A fitted model's guesses (not first-principles results).

Compound, Symmetry, Method, σ_abs/V for a small spherical nanoparticle in water at λ = 700–1350 nm [μm²/μm³]
Y6AlTe5 (yttrium aluminum telluride), "C2/m, No. 12", ML-r2SCAN+rVV10, 13
La12Nd2WC5 (lanthanum neodymium tungsten carbide), "P-4b2, No. 117", ML-r2SCAN, 6.0
Ca3Cu2P3, Cmcm, ML-r2SCAN, 4.7
PdBi2, Pnnm, ML-r2SCAN+rVV10, 3.8
SrCu3P, P4/nmm, ML-r2SCAN, 6.9
Zr2IrSc5, Pbam, ML-r2SCAN, 5.4
Mn5AlRuPt6, P4/mmm, ML-r2SCAN, 3.3
Zr4ON2Te, "P3m1, No. 156", ML-r2SCAN, 4.7
Ir6AlAs (iridium aluminum arsenide), "Pm-3, No. 200", ML-r2SCAN, 3.0
intermetallic Sc10Co10Ni2Pt3, "Immm, No. 71", ML-r2SCAN, 4.7
intermetallic BaPdMg2, "Pmn2_1, No. 31", ML-r2SCAN, 5.5
SrYBe10, P321, ML-r2SCAN, 6.8